Estimates from a network trained on simulations for known or invented materials (not calculations)

ML-r²SCAN gives hexagonal WSrSiN4 [P63] a density of 5.52 g/cm^3.
ML-r²SCAN gives monoclinic In2K2S7 [C2/c] a position of the strongest infrared absorption band of 238 cm⁻¹.
ML-r2SCAN+rVV10 gives a Cmcm TiSi2(010)/R-3 BaSnF6(01-12) junction a shortest interfacial contact distance of 1.92 Å.
ML-r²SCAN predicts that tetragonal La16Ni15Sb32Pt5 [P4/mmm] has an ε_2^inter(1 eV) of 29.2.
ML-r²SCAN gives a (10-1)-oriented surface of monoclinic CsNI2O4F2 [P21/c] a position of filled surface states above the valence band edge of 0.123 eV.
ML-r²SCAN gives orthorhombic CoReNiP2Ru [Pnma] a transverse speed of sound of 3.19 km/s.
ML-r²SCAN predicts that Mo2CoB2 [Immm] has a g(E_F) of 0.519 per eV per atom.
ML-r²SCAN predicts that rhombohedral TbAg2Pt4 [R-3m] has a spectral reflectance R(λ) at 633 nm of 61.7 %.
ML-r²SCAN predicts that Zn2Ga8Al [P4/mmm] has a density of states at the Fermi level of 0.344 per eV per atom.
ML-r2SCAN+rVV10 shifted to the HSE06 gap predicts that cubic HgRb6Br8 [Fm-3m] has a direct absorption onset at α = 1 μm⁻¹ of 3.89 eV.
ML-r²SCAN predicts that Zr4Ta9GaRh2 [I4/mmm] has an ε_2^inter(1 eV) of 50.4.
ML-HSE06 predicts that monoclinic IrSiS [P21/c] has an estimated direct band gap with SOC of 1.96 eV.
ML-r2SCAN+rVV10 gives monoclinic AlBi2Sc4Se [P2/m] a 33 component of the elastic stiffness tensor in Voigt notation of 101 GPa.
ML-r²SCAN gives triclinic Mo2Zn3Mg3N8 [P1] a total infrared absorption intensity of 16281 km/mol.
ML-r2SCAN+rVV10 predicts that monoclinic Ag33Sr20 [C2/m] has an interconnect figure of merit ρλ of 31.5 ×10⁻¹⁶ Ω m².
ML-r2SCAN+rVV10 shifted to the HSE06 gap predicts that orthorhombic Ag3H2Pt2Au3Br10 [Pmn21] has a direct optical absorption coefficient α at λ = 589 nm of 0.2 per μm.
ML-r2SCAN+U gives monoclinic Mo3P2O8 [P21/c] a 11 component of the elastic stiffness tensor in Voigt notation of 160 GPa.
ML-r2SCAN+rVV10 predicts that trigonal ZnKCsTe2 [P31] has a m_n* parallel to the (001) plane of 0.252 m0.
ML-r2SCAN+rVV10, against HSE06's band edges predicts that a H_{i} center in monoclinic Sc2CaTe4 [P2/m] has a depth ΔE of the deepest defect level from the closer of E_c and E_v of 0.268 eV.
ML-r2SCAN shifted to the HSE06 gap predicts that trigonal RhLiK2H6 [P-3m1] has an ordinary-ray index of refraction at a wavelength of 589 nm of 1.75.
ML-r2SCAN+rVV10 predicts that triclinic Bi2RbBr7 [P-1] has an estimated hydrostatic deformation potential of the gap (dE_g/dlnV) of 0.98 eV.
ML-r²SCAN predicts that Ta2AsTe2 [R-3m] has a density of 9.4 g/cm^3.
ML-r2SCAN+U predicts that trigonal PaW2O6 [P-3m1] has a m_n* parallel to the (001) plane of 4.7 m0.
ML-r²SCAN predicts that cubic RhLa4 [Ia-3] has a VLT (10 nm film) of 25.9 %.